These calculated values have been blurred a little, so none is exact.

With exchange and correlation described by approximate r2SCAN, the ΔE_seg (bulk Si → interface) for the Br interstitial at the interface between Si₀.₇₅Ge₀.₂₅ and the Si(110) substrate (0.6×10¹⁴ per cm²) (remark: another sort of site lies lower; the alloy is an ordered stand-in) is -0.1 eV.
The entry for substitutional P on Ge or Si sites at the Si₀.₅Ge₀.₅/Si(111) interface (1.95×10¹⁴ per cm²) (remark: the alloy is an ordered stand-in) records the approximate HSE06 segregation energy from bulk Si₀.₅Ge₀.₅ as about -0.02 eV.
For the S-for-As or S-for-P substitution at the heterointerface of In₀.₅Al₀.₅As on (001)-oriented InP (1.43×10¹⁴ per cm²), the segregation energy from bulk InP at the approximate HSE06 level of theory is 0.01 eV.
Within approximate HSE06, the segregation energy from bulk Al₀.₅Ga₀.₅As for interstitial Cu at the Al₀.₅Ga₀.₅As/GaAs(001) interface (1.56×10¹⁴ per cm²) comes to 0.04 eV.
Method: approximate HSE06; property: segregation energy from bulk GaN; structure: the In-for-Al or In-for-Ga substitution at the heterointerface of Al₀.₂₅Ga₀.₇₅N on (0001)-oriented GaN (2.85×10¹⁴ per cm²); value: -0.12 eV.
Density functional theory with approximate r2SCAN puts the segregation energy from bulk Si₀.₅Ge₀.₅ for substitutional P on Ge or Si sites at the Si₀.₅Ge₀.₅/Si(001) interface (0.84×10¹⁴ per cm²) (remark: the alloy is an ordered stand-in) at about -0.07 eV.
The approximate r2SCAN number for the segregation energy from bulk In₀.₂₅Ga₀.₇₅N of P incorporated on the N sublattice at the In₀.₂₅Ga₀.₇₅N-on-GaN(0001) interface (2.85×10¹⁴ per cm²) is about -0.2 eV.
The approximate HSE06 number for the segregation energy from bulk In₀.₂₅Ga₀.₇₅N of Mn in place of Ga or In at the interface of In0.25Ga0.75N on GaN(0001) (2.85×10¹⁴ per cm²) (remark: a nearly equal site gives another shift) is 0.07 eV.
Turning to S in place of Ge or Si at the interface of Si0.75Ge0.25 on Si(110) (1.19×10¹⁴ per cm²) (remark: the alloy is an ordered stand-in), the approximate r2SCAN segregation energy from bulk Si₀.₇₅Ge₀.₂₅ amounts to about 0.02 eV.
Estimated segregation energy from bulk In₀.₂₅Ga₀.₇₅N for Cl as an interstitial at the interface of In0.25Ga0.75N on GaN(0001) (2.85×10¹⁴ per cm²) (approximate HSE06): about -0.28 eV.
The table lists the approximate r2SCAN segregation energy from bulk Al₀.₂₅Ga₀.₇₅As for the Be-for-Al or Be-for-Ga substitution at the heterointerface of Al₀.₂₅Ga₀.₇₅As on (001)-oriented GaAs (1.56×10¹⁴ per cm²) as about -0.04 eV.
For a system consisting of the Cd-for-Ga or Cd-for-In substitution at the heterointerface of In₀.₅Ga₀.₅P on (001)-oriented GaAs (0.78×10¹⁴ per cm²), the approximate r2SCAN segregation energy from bulk In₀.₅Ga₀.₅P is about -0.10 eV.
If approximate r2SCAN is used for Bi in place of Ge or Si at the interface of Ge on Si(001) (0.84×10¹⁴ per cm²), the resulting ΔE_seg (bulk Si → interface) is 0.05 eV.
We report the approximate r2SCAN ΔE_seg (bulk Ge → interface) for substitutional In on the Ge site at the GaAs/Ge(001) interface (1.55×10¹⁴ per cm²) as -0.6 eV.
Modelling Bi incorporated on the P sublattice at the In₀.₅Al₀.₅P-on-In₀.₅Ga₀.₅P(001) interface (0.78×10¹⁴ per cm²) with approximate r2SCAN, one finds that the segregation energy from bulk In₀.₅Ga₀.₅P is about -0.04 eV.
